F6 Mo1 Na2 (P4₂/mnm) by ML-DFT-HSE06 -> estimated energy gap 2.31 eV
C₁₄H₁₆Mg₂O₄ (Pc) by ML-r²SCAN+rVV10 -> conduction-band effective mass 3.8 m₀
amorphous 85TeO₂-10SrO-5MgO (mol%) by an ML model of a learned potential -> volumetric mass density 4.71 g/cm^3
Ge3 In1 La2 Ni4 (P4̄m2) by ML-DFT-r2SCAN -> elastic shear modulus 44.6 GPa
La2 Ni1 Pd10 (I4/mmm), palladium vacancy (V_Pd) diffusion, path: the easiest by ML-r²SCAN on a learned potential's paths -> migration barrier E_m 0.85 eV
amorphous Y₀.₇Zr₀.₃ON₀.₄₃ on GaN by ML-r²SCAN with hybrid band edges (remark: a learned potential made the glass; this method failed a lab check) -> conduction band offset of Y₀.₇Zr₀.₃O₁N₀.₄₃ with respect to GaN 0.98 eV
C1 Ge2 N4 (101̄0) surface (R3̄) by ML-DFT-r2SCAN -> ionisation energy 6.00 eV
InₓGa₁₋ₓAs (x = 0.25)/Ge on a (001) GaAs substrate by ML-HSE06 + SOC (remark: this method failed a lab check) -> valence band offset of In₀.₂₅Ga₀.₇₅As with respect to Ge -0.44 eV
KSrSb2P (P3) by ML-G0W0 with spin-orbit coupling -> estimated energy gap 1.26 eV
Ga2 Mg2 S5 (P6₃mc) by ML-r²SCAN+rVV10 -> m_h* 1.98 m₀
H in Ag at 500 K by ML-DFT-r2SCAN -> Gibbs free energy of grain boundary segregation 0.00 eV
Ce4 Ga4 O20 Ra1 Sr4 (100) surface (P2₁/c) by ML-DFT-PBEsol -> ionisation energy 5.12 eV
La1 N5 Sr3 W1 (P2₁) by ML-DFT-HSE06 -> estimated energy gap 2.70 eV
amorphous ZrO₂ covered by largely disordered Hf₃Ni by ML-DFT-r2SCAN (remark: a learned potential made the glass; this method failed a lab check) -> effective workfunction Φ_eff 3.62 eV
Cl1 O8 Pb2 Se2 V1 (P2₁), V–Se antisite pair, charge: 0 by ML-DFT-r2SCAN -> swap energy ΔE_swap for two nearby atoms 1.59 eV
Ni13 Pt2 (P1̄) by ML-DFT-r2SCAN -> estimated energy gap 0.00 eV
Ag1 F6 Hf1 (Fm3̄m), Hf–Ag antisite pair, charge: 0 by ML-DFT-r2SCAN -> swap energy ΔE_swap for two nearby atoms 1.97 eV
Mo1 O6 Si2 (P4₂/m) by ML-r²SCAN+U and HSE06 -> high-frequency relative permittivity 3.20
Cu1 Ga4 Ir1 (I4₁/amd) by ML-DFT-r2SCAN -> ΔH_f -0.28 eV/atom
crystalline V3Pt on amorphous Al2O3 by ML-DFT-r2SCAN (remark: a learned potential made the glass) -> work of adhesion W_ad for rigid separation 3.11 J/m^2
Fe8 Pd1 Rh6 (P3̄) by ML-DFT-r2SCAN -> bare plasma frequency ω_pl 4.35 eV
C3 Nb3 Y1 (Cm) by ML-DFT-r2SCAN -> estimated energy gap 0.00 eV
Br1 Cl3 Pd1 Tl2 (Amm2) by ML-r²SCAN+rVV10 -> elastic shear modulus 7.4 GPa
N1 S1 Ta1 (R3̄m) by ML-DFT-HSE06 -> ΔH_f -1.14 eV/atom
Hf1 N1 Pd1 Ti2 (P4/mmm) by ML-DFT-r2SCAN -> B_0 188 GPa
Pd2 Sn1 Y2 (P6₃/m) by ML-r²SCAN+rVV10 -> ΔH_f -0.96 eV/atom
Ca2 Mg1 P2 (Ibam) by ML-r²SCAN and r²SCAN+rVV10 -> high-frequency relative permittivity 7.16
ZrTiNiO5 (Pnma) by ML-r²SCANh (remark: without LO-TO splitting) -> highest phonon wavenumber at q = 0 (without LO–TO splitting) 830 cm-1
K7 Li8 Na1 Se8 (112) surface (I4̄), from the bulk band edges by ML-DFT-HSE06 -> ionisation energy 4.19 eV
Ag9 In2 Zn1 (P4/mmm) by ML-DFT-r2SCAN -> bare plasma frequency ω_pl 7.80 eV
P21/m HfTe3(001) on P21/c HfO2(11-1) by ML-r²SCAN+rVV10 (remark: this method failed a lab check) -> work of separation (WoS) 0.40 J/m^2
CdGa2Se4 (I-4), Cd on Ga's site, in the growth that favours it most by ML-r²SCAN with HSE06 band edges (remark: further charges may be stable) -> defect formation energy with E_F halfway between the VBM and CBM 0.49 eV